formula, space group, case, method, remark, result
In0.625Al0.375As0.4375Sb0.5625–InSb heterointerface on a (001) GaAs substrate, -, -, ML-HSE06+SOC, this method failed a lab check, conduction band lineup (InSb measured from In0.625Al0.375As0.4375Sb0.5625) -0.30 eV
monoclinic K3Bi2ScS6, "C2/m, #12", -, ML-DFT (r2SCAN), -, electron effective mass m* 0.75 m_e
MoNi4 on 4H-SiC(0001), -, -, ML-DFT (r2SCAN), -, interface energy E_int 1.20 J m⁻²
V3Pt/diamond(110), -, -, ML-r2SCAN with HSE06 band edges, this method failed a lab check, Schottky barrier Φ_n 4.19 eV
GeTe(100) (Fm-3m) on InGaAs2(001) (P-4m2) [zincblende (100)], -, -, ML-r2SCAN+rVV10 with HSE06 band edges, -, valence band lineup (GeTe measured from InGaAs2) 0.46 eV
(1 1 -1) monoclinic Bi2CuScO6 surface, "P21/c, #14", -, ML-DFT (r2SCAN), -, ionisation energy 5.35 eV
(0001) rhombohedral ZnIrF6 surface, "R-3, #148", from the bulk band edges, ML-hybrid DFT (HSE06), -, ionisation energy 9.68 eV
Ta(110) on Ti-ended PbTiO3(100) (tetragonal perovskite structure), -, -, ML-r2SCAN+rVV10, this method failed a lab check, work of separation 2.63 J m⁻²
orthorhombic GaB2N3, "Cmc21, #36", -, ML-DFT (r2SCAN), without LO-TO splitting, top zone-centre optical mode 1041 cm⁻¹
trigonal MnNi2Ge9Te2S6, "P31m, #157", -, ML-r2SCAN+rVV10, -, free-carrier plasma frequency 1.32 eV
Zn, Fm-3m, dilute La solute, ML-DFT (r2SCAN), -, impurity solution energy relative to its pure element 0.23 eV
Pr2Ru2O7 pyrochlore, -, -, ML-DFT (r2SCAN), 4f levels left out, estimated band-gap energy 0.07 eV
rhombohedral ZrTi2Si2, "R-3m, #166", -, ML-DFT (r2SCAN), -, free-carrier plasma frequency 3.16 eV
non-crystalline Si0.73Zr0.21Ta0.06O1.213N0.545, -, -, ML-DFT (r2SCAN), a learned potential made the glass, total dielectric constant (electronic + ionic) 8.7
non-crystalline 86.4SiO2·8Y2O3·5.7Al2O3, -, -, ML-r2SCAN+rVV10, a learned potential made the glass, formation energy per atom -3.10 eV atom⁻¹
Y2ZnSe, Cmcm, (001) surface, ML-DFT (r2SCAN), -, E_vac − E_F 3.15 eV
hexagonal CsTaW3Se2S6, "P63/mmc, #194", "V_W migration, ion charge: 2, path: the easiest", ML-r2SCAN+rVV10 on a learned potential's paths, -, E_m 2.25 eV
VNi3(101) (I4/mmm)/BaSnO3(100) (Pm-3m) stack, -, -, ML-r2SCAN+rVV10, this method failed a lab check, work of separation 3.47 J m⁻²
InP/In0.5625Al0.1875Ga0.25As on InAs0.75P0.25(001), -, -, ML-HSE06+SOC, this method failed a lab check, conduction band lineup (In0.5625Al0.1875Ga0.25As measured from InP) -0.19 eV
Zr(0001)/YPO4(100) (zircon structure) interface, -, -, ML-r2SCAN+rVV10 with HSE06 band edges, -, Schottky barrier Φ_n 2.86 eV
(2 1 1) cubic ScN surface, "Fm-3m, #225", -, an ML model of the study of adsorption in HSE06+D4 (starting from r2SCAN's structures), -, H adsorption energy (HSE06+D4) -0.73 eV
triclinic PdTe7Se32, "P1, #1", -, ML-r2SCAN+rVV10, -, estimated band-gap energy 0.55 eV
GdAuZn2, Cmcm, -, ML-DFT (r2SCAN), -, shear elastic modulus 30.0 GPa
(11-20) rhombohedral ordered MgTe0.25Se0.75 surface, "R3m, #160", -, ML-DFT (r2SCAN), -, ionisation energy 5.86 eV
Ni3Al2Se6, P-3m1, "(10-13) surface, from the bulk band edges", ML-r2SCAN+rVV10, -, ionisation energy 5.34 eV
Ta5Si3/GaP(001), -, -, ML-DFT (r2SCAN), -, interface energy E_int 1.26 J m⁻²
I41/amd CaCrO4(101) on Fm-3m CaF2(110), -, -, ML-r2SCAN+rVV10, this method failed a lab check, work of separation 0.83 J m⁻²
non-crystalline Ga0.54Mg0.46O0.744N0.35, -, -, ML-r2SCAN+rVV10, a learned potential made the glass, Young's modulus 126 GPa
non-crystalline 59.2GeO2·28.9Al2O3·12Y2O3, -, -, ML-hybrid DFT (HSE06), a learned potential made the glass, estimated band gap (tail states included) 4.93 eV
(2 1 0) tetragonal CaPt2Cu4 surface, "P42/mnm, #136", -, ML-DFT (r2SCAN), -, E_vac − E_F 4.09 eV
PbSn3O4, P-62c, -, "ML-r2SCAN+rVV10, without spin-orbit coupling, over all directions", -, electron effective mass m* 0.43 m_e
Pb6Bi3Nb5Sb19, Amm2, -, ML-r2SCAN+rVV10, -, estimated band-gap energy 0.00 eV